Every entry in this file is a machine-learned estimate of what the listed functional would return, not a calculated or measured result. Some random noise has been added.

Turning to the K(110)/TiSi(001) (FeB type) interface with Cr at an areal density of 7.8 nm^-2 (remark: this method has passed no lab check, and failed one on pairs that react), the estimated r2SCAN+rVV10 work of separation (relaxed separated slabs minus the joined interface, per unit area, with the impurity on its preferred side) amounts to about 1.0 J/m2.
For reference, the estimated r2SCAN+rVV10 relaxed separation work for B-terminated MgB2(0001) (aluminium diboride type) covered first with 10.5 atoms/nm² of C and then with Mg(0001) (remark: this method has passed no lab check, and failed one on pairs that react) is 2.15 J/m2.
In this work, the relaxed separation energy per unit area for Pb(111) bonded to NbB(010) (CrB type) with an amount of C equivalent to 1.18 ML in between (remark: this method has passed no lab check, and failed one on pairs that react) at the estimated r2SCAN+rVV10 level is 0.6 J/m2.
This section concerns Sb(0001) on Sr-terminated SrMoO3(001) (cubic perovskite type) with 2.4 atoms of H per square nanometre where the two meet (remark: not checked against measurements), whose relaxed separation energy per unit area in estimated DFT (r2SCAN) is 0.6 J/m2.
